# Approximate values from a learned model for known or invented materials

amorphous Si35Mg33Al28Ti4 oxide; ML-r²SCAN (remark: a learned potential made the glass); formation energy per atom (ΔE_f) -2.99 eV/atom
a-La16.1Al13.4Si8.8O61.8; ML-r²SCAN (remark: a learned potential made the glass); formation energy per atom (ΔE_f) -3.37 eV/atom
amorphous Y75Si20Ti5 oxide; ML-r²SCAN (remark: a learned potential made the glass); formation energy per atom (ΔE_f) -3.47 eV/atom
a-Si22Sc9.2Ti4.3O60.6N3.9; ML-r²SCAN (remark: a learned potential made the glass); formation energy per atom (ΔE_f) -2.98 eV/atom
a-Al27.4Mg11Ga3.8O57.8; ML-r²SCAN (remark: a learned potential made the glass); formation energy per atom (ΔE_f) -2.97 eV/atom
amorphous gallium-germanium-arsenic-tellurium-selenium (42 at.% Ga, 22 at.% Ge, 9 at.% As, 19 at.% Te and 8 at.% Se); ML-r2SCAN+D3 (remark: a learned potential made the glass); formation energy per atom (ΔE_f) -0.22 eV/atom
amorphous (MgO)0.554(SiO2)0.272(Al2O3)0.087(TiO2)0.087; ML-r²SCAN (remark: a learned potential made the glass); formation energy per atom (ΔE_f) -2.98 eV/atom
amorphous Al49Sr41Se10 oxide; ML-r²SCAN (remark: a learned potential made the glass); formation energy per atom (ΔE_f) -3.08 eV/atom
amorphous Sc74La26 oxide; ML-r²SCAN (remark: a learned potential made the glass); formation energy per atom (ΔE_f) -3.46 eV/atom
amorphous gallium-tellurium (43 at.% Ga and 57 at.% Te); ML-r2SCAN+D3 (remark: a learned potential made the glass); formation energy per atom (ΔE_f) -0.31 eV/atom
amorphous silicon-arsenic-tellurium-sulfur (14 at.% Si, 34 at.% As, 13 at.% Te and 39 at.% S); ML-r2SCAN+D3 (remark: a learned potential made the glass); formation energy per atom (ΔE_f) -0.21 eV/atom
amorphous germanium-silicon-tellurium (13 at.% Ge, 54 at.% Si and 33 at.% Te); ML-r2SCAN+D3 (remark: a learned potential made the glass); formation energy per atom (ΔE_f) -0.02 eV/atom
amorphous Si73Mg27 oxide; ML-r²SCAN (remark: a learned potential made the glass); formation energy per atom (ΔE_f) -2.91 eV/atom
a-Si17.1Ta10.7Al4.5O67.7; ML-r²SCAN (remark: a learned potential made the glass); formation energy per atom (ΔE_f) -2.94 eV/atom
amorphous germanium-arsenic-selenium-sulfur (6 at.% Ge, 43 at.% As, 48 at.% Se and 3 at.% S); ML-r2SCAN+D3 (remark: a learned potential made the glass); formation energy per atom (ΔE_f) -0.03 eV/atom
a-Si26.2Ta5.2Al3.5O54N11.1; ML-r²SCAN (remark: a learned potential made the glass); formation energy per atom (ΔE_f) -2.54 eV/atom
a-Si16.2La13.8Al9.5O47.2N13.3; ML-r²SCAN (remark: a learned potential made the glass); formation energy per atom (ΔE_f) -2.84 eV/atom
a-Si20.7Mg19.9O55.2N4.2; ML-r²SCAN (remark: a learned potential made the glass); formation energy per atom (ΔE_f) -2.78 eV/atom
amorphous Si74Sr15Mg11 oxide; ML-r²SCAN (remark: a learned potential made the glass); formation energy per atom (ΔE_f) -2.99 eV/atom
amorphous Sb91Y9 oxide; ML-r²SCAN (remark: a learned potential made the glass); formation energy per atom (ΔE_f) -1.90 eV/atom
amorphous germanium-antimony-tellurium-sulfur (28 at.% Ge, 24 at.% Sb, 28 at.% Te and 20 at.% S); ML-r2SCAN+D3 (remark: a learned potential made the glass); formation energy per atom (ΔE_f) -0.03 eV/atom
amorphous gallium-germanium-silicon-selenium (7 at.% Ga, 11 at.% Ge, 6 at.% Si and 76 at.% Se); ML-r2SCAN+D3 (remark: a learned potential made the glass); formation energy per atom (ΔE_f) -0.20 eV/atom
amorphous Ta0.58Al0.42O1.22N0.57; ML-r²SCAN (remark: a learned potential made the glass); formation energy per atom (ΔE_f) -2.30 eV/atom
amorphous palladium-germanium-tellurium-sulfur (8 at.% Pd, 12 at.% Ge, 8 at.% Te and 72 at.% S); ML-r2SCAN+D3 (remark: a learned potential made the glass); formation energy per atom (ΔE_f) -0.12 eV/atom
amorphous Ge25Sb36Te14Se25; ML-r2SCAN+D3 (remark: a learned potential made the glass); formation energy per atom (ΔE_f) -0.02 eV/atom
a-Sr32.4Si13.9O40.8N12.9; ML-r²SCAN (remark: a learned potential made the glass); formation energy per atom (ΔE_f) -2.54 eV/atom
a-Si16Ta10.7Y8.9O49.7N14.8; ML-r²SCAN (remark: a learned potential made the glass); formation energy per atom (ΔE_f) -2.66 eV/atom
amorphous silicon-antimony-tellurium-sulfur (15 at.% Si, 22 at.% Sb, 54 at.% Te and 9 at.% S); ML-r2SCAN+D3 (remark: a learned potential made the glass); formation energy per atom (ΔE_f) -0.06 eV/atom
amorphous gallium-arsenic-selenium-sulfur (20 at.% Ga, 27 at.% As, 36 at.% Se and 17 at.% S); ML-r2SCAN+D3 (remark: a learned potential made the glass); formation energy per atom (ΔE_f) -0.30 eV/atom
a-AsSb2Se7; ML-r2SCAN+D3 (remark: a learned potential made the glass); formation energy per atom (ΔE_f) -0.06 eV/atom
a-Si20.6Al11.8Sr5.7O56.3N5.6; ML-r²SCAN (remark: a learned potential made the glass); formation energy per atom (ΔE_f) -2.87 eV/atom
amorphous germanium-arsenic-antimony-tellurium (11 at.% Ge, 8 at.% As, 23 at.% Sb and 58 at.% Te); ML-r2SCAN+D3 (remark: a learned potential made the glass); formation energy per atom (ΔE_f) 0.03 eV/atom